formula	symmetry	case	functional	frequency below which heat is carried (90%) [cm-1]
NiV2O6	C2/c	at 300 K	ML-r2SCAN	409
GeK₂O₃	#62	at 300 K	ML-r2SCAN	380
AgInS₄Si	#74	at 300 K	ML-r2SCAN	128
Se₃TeW₂	#160	at 300 K	ML-r²SCAN+rVV10	102
Hg₂MgTe₃	#9	at 300 K	ML-r²SCAN+rVV10	67
BiCuSe2	Pnma	at 300 K	ML-r²SCAN+rVV10	61
As₂CsFS₇Si	#4	at 300 K	ML-r2SCAN	140
Sr4VO6	R-3c	at 300 K	ML-r2SCAN	203
CrNbO₆Zr	#102	at 300 K	ML-r²SCAN+U	236
CoGe₂MgP₄	#82	at 300 K	ML-r2SCAN	127
Ba₂HfO₆Sn	#225	at 300 K	ML-r2SCAN	266
FeTh2Te5	C2/c	at 300 K	ML-r2SCAN	81
BaMoO4	P21/c	at 300 K	ML-r2SCAN	212
In₃N₄Sc	#8	at 300 K	ML-r2SCAN	150
As4O7	P-1	at 300 K	ML-r2SCAN	249
AcKS₂	#166	at 300 K	ML-r²SCAN+rVV10	105
Cs₂Gd₂Se₈V	#166	at 300 K	ML-r²SCAN+rVV10	77
K4SnP2S8	P42/ncm	at 300 K	ML-r²SCAN+rVV10	103
Al3CrO6	P21/m	at 300 K	ML-r²SCAN+U	299
O₁₂Tm₂W₃	#15	at 300 K	ML-r2SCAN	268
BaCa₂SSe₂	#160	at 300 K	ML-r²SCAN+rVV10	129
Ge4SiO4Se6	I-4	at 300 K	ML-r2SCAN	135
HfLu₂S₆Sn	#146	at 300 K	ML-r²SCAN+rVV10	86
CaHgP₄Si₂	#1	at 300 K	ML-r2SCAN	207